Estimates, from a fitted model

# ML-estimated band gap [electronvolts]
LaAgSeO 2.3
Hg3Bi2S0.8O1.2Cl8 3.1
Y2HfSe5 0.9
Hg2Ge0.96Mn0.04Se4 1.2
GdCrTeO6 (P-31c) 3.1
Ga0.82In0.18As0.173Sb0.827 0.57
Nd0.6Sm0.4SeBr 2.1
LiErS2 3.6